Approximate values from a learned model for known or invented materials (not simulated directly).

ML-r2SCAN+U run on Na6Mo3O14 (P3) finished: effective mass of electrons = 21.4 m_0
ML-r2SCAN run on Sr2GdF7 (P2_1/c), neutral vacant F site, under fluorine-rich conditions finished: energy of formation = 6.41 eV
ML-r2SCAN with HSE06 band edges run on Nd10S19 (P4_2/n), C substituting for S, under the most favorable growth conditions for the defect (remark: further charges may be stable) finished: midgap formation energy = 3.80 eV
ML-r2SCAN+rVV10 run on hexagonal Mn5Ge3(0001) grown on β-Mg2V2O7(001) (remark: this method failed a lab check) finished: work per unit area to separate the interface into two free surfaces = 1.20 J/m^2
ML-HSE06 run on Ca2Ag3TaO6 (C2/m) finished: ε_inf = 4.35
ML-HSE06 run on Sc3BSe6 (P-1) finished: predicted energy band gap = 1.63 eV
ML-r2SCAN run on SrGeAg3 (I4mm), neutral vacant Ag site, under silver-rich conditions finished: energy of formation = 0.54 eV
ML-r2SCAN+U run on Nb2V4O9 (P3c1), (11-20) surface finished: ionization potential (IP) = 4.18 eV
an ML model of a dielectric-dependent hybrid with spin–orbit coupling run on junction between KTa0.75Nb0.25O3 and Ca0.5Pb0.5SnO3, pseudomorphic on KTa0.25Nb0.75O3(001) (remark: this method failed a lab check) finished: Ec(Ca0.5Pb0.5SnO3) - Ec(KTa0.75Nb0.25O3) = 0.67 eV
ML-HSE06 with spin–orbit coupling run on junction between In0.6875Ga0.3125As0.1875P0.8125 and In0.125Al0.6875Ga0.1875Sb, pseudomorphic on Al0.375Ga0.625P(110) (remark: this method failed a lab check) finished: Ev(In0.6875Ga0.3125As0.1875P0.8125) - Ev(In0.125Al0.6875Ga0.1875Sb) = -1.12 eV
ML-r2SCAN run on YScO2Se (Cc) finished: E_f = -3.32 eV/atom
ML-r2SCAN run on Cu2CdSiO2Se2 (C2), temperature: 300 finished: isotropic average of the lattice thermal conductivity tensor at 300 K without isotopic disorder (phonon Boltzmann equation, r2SCAN meta-GGA) = 1.62 W/(m·K)
ML-r2SCAN run on Ag2Pd2Sn (P6_3/mmc), (0001) surface finished: workfunction = 4.21 eV
ML-r2SCAN with HSE06 band edges run on LaIr2/AlSb(001) interface (remark: this method failed a lab check) finished: barrier height ΦBn = 0.78 eV
ML-PBEsol+U run on Sr10Cr4O17(SbO4)2 (P1) finished: ε_inf = 3.96
ML-r2SCAN run on Mg2CdAs2 (Ibca), temperature: 300 K finished: lattice contribution to thermal conductivity in the isotopically pure limit = 1.48 W/(m·K)